At the ML-r²SCAN with HSE06's shift level, amorphous germanium aluminum yttrium oxynitride (Al/(Ge+Al+Y) = 0.34, Y/(Ge+Al+Y) = 0.2, N/(N+O) = 0.43) (remark: a learned potential made the glass; this method failed a lab check) shows an estimated Tauc optical gap of 3.86 eV.
According to ML-r²SCAN with HSE06's shift, amorphous Ti0.86Ba0.14O1.86 (remark: a learned potential made the glass; this method failed a lab check) has an estimated Tauc optical gap of 4.13 eV.
At the ML-r²SCAN with HSE06's shift level, amorphous Si0.59Mg0.26P0.15O1.81 (remark: a learned potential made the glass; this method failed a lab check) shows an estimated Tauc optical gap of 6.75 eV.
According to ML-r²SCAN with HSE06's shift, amorphous Sn0.49Al0.3Zr0.21O1.85 (remark: a learned potential made the glass; this method failed a lab check) has an estimated Tauc optical gap of 3.56 eV.
According to ML-r²SCAN with HSE06's shift, amorphous Sr55Zr45 oxynitride with 48% N (remark: a learned potential made the glass; this method failed a lab check) has an estimated Tauc optical gap of 2.96 eV.
At the ML-r²SCAN with HSE06's shift level, amorphous Si0.78Te0.22O2 (remark: a learned potential made the glass; this method failed a lab check) shows an estimated Tauc optical gap of 4.34 eV.
At the ML-r²SCAN with HSE06's shift level, amorphous silicon aluminum lanthanum oxynitride (Al/(Si+Al+La) = 0.22, La/(Si+Al+La) = 0.12, N/(N+O) = 0.5) (remark: a learned potential made the glass; this method failed a lab check) shows an estimated Tauc optical gap of 4.89 eV.
According to ML-r²SCAN with HSE06's shift, amorphous Sb0.43Te0.31S0.26 (remark: a learned potential made the glass; this method failed a lab check) has an estimated Tauc optical gap of 0.89 eV.
At the ML-r²SCAN with HSE06's shift level, amorphous Hf59Si27Zr14 oxynitride with 11% N (remark: a learned potential made the glass; this method failed a lab check) shows an estimated Tauc optical gap of 4.50 eV.
At the ML-r²SCAN with HSE06's shift level, amorphous zinc boron oxynitride (B/(Zn+B) = 0.32, N/(N+O) = 0.13) (remark: a learned potential made the glass; this method failed a lab check) shows an estimated Tauc optical gap of 3.17 eV.
At the ML-r²SCAN with HSE06's shift level, amorphous Al0.5B0.27W0.23O1.85 (remark: a learned potential made the glass; this method failed a lab check) shows an estimated Tauc optical gap of 4.43 eV.
At the ML-r²SCAN with HSE06's shift level, amorphous Si0.61P0.39O2.2 (remark: a learned potential made the glass; this method failed a lab check) shows an estimated Tauc optical gap of 7.70 eV.
According to ML-r²SCAN with HSE06's shift, amorphous Si0.62Sc0.38O1.81 (remark: a learned potential made the glass; this method failed a lab check) has an estimated Tauc optical gap of 6.09 eV.
At the ML-r²SCAN with HSE06's shift level, amorphous Ga0.51Ta0.49O1.99 (remark: a learned potential made the glass; this method failed a lab check) shows an estimated Tauc optical gap of 4.83 eV.
At the ML-r²SCAN with HSE06's shift level, amorphous P53N47 oxynitride with 12% N (remark: a learned potential made the glass; this method failed a lab check) shows an estimated Tauc optical gap of 4.63 eV.
At the ML-r²SCAN with HSE06's shift level, amorphous silicon magnesium oxynitride (Mg/(Si+Mg) = 0.47, N/(N+O) = 0.73) (remark: a learned potential made the glass; this method failed a lab check) shows an estimated Tauc optical gap of 4.37 eV.
At the ML-r²SCAN with HSE06's shift level, amorphous Al60Co40 oxynitride with 13% N (remark: a learned potential made the glass; this method failed a lab check) shows an estimated Tauc optical gap of 4.06 eV.
According to ML-r²SCAN with HSE06's shift, amorphous zirconium tantalum hafnium oxynitride (Ta/(Zr+Ta+Hf) = 0.32, Hf/(Zr+Ta+Hf) = 0.31, N/(N+O) = 0.24) (remark: a learned potential made the glass; this method failed a lab check) has an estimated Tauc optical gap of 3.58 eV.
According to ML-r²SCAN with HSE06's shift, amorphous niobium yttrium oxynitride (Y/(Nb+Y) = 0.44, N/(N+O) = 0.33) (remark: a learned potential made the glass; this method failed a lab check) has an estimated Tauc optical gap of 3.34 eV.
At the ML-r²SCAN with HSE06's shift level, amorphous B0.63W0.37O2.05 (remark: a learned potential made the glass; this method failed a lab check) shows an estimated Tauc optical gap of 4.35 eV.
At the ML-r²SCAN with HSE06's shift level, amorphous Al41Sr37Hf22 oxide (remark: a learned potential made the glass; this method failed a lab check) shows an estimated Tauc optical gap of 5.45 eV.
According to ML-r²SCAN with HSE06's shift, amorphous Ge0.21Sb0.15Te0.64 (remark: a learned potential made the glass; this method failed a lab check) has an estimated Tauc optical gap of 0.54 eV.
According to ML-r²SCAN with HSE06's shift, amorphous Si46Y42Al12 oxide (remark: a learned potential made the glass; this method failed a lab check) has an estimated Tauc optical gap of 6.31 eV.
According to ML-r²SCAN with HSE06's shift, amorphous Ga0.12Te0.09Se0.79 (remark: a learned potential made the glass; this method failed a lab check) has an estimated Tauc optical gap of 1.14 eV.